Surrogate-model predictions

Calculations on Sr on Hf's site next to interstitial vanadium (V, which isn't a vacancy) in HfO2 (space group Pca21) with ML-predicted HSE06 yield a binding energy (positive if they attract) (Sr_Hf(0) + vanadium_i(+3) → Sr_Hf–vanadium_i(+3)) of 0.46 eV.